A fitted model's guesses for materials that may not exist (not simulated directly).

With ML-r²SCAN, we obtain for Ca<sub>3</sub>Ti<sub>2</sub>O<sub>7</sub> (Pbcm) an incompressibility of 159 GPa.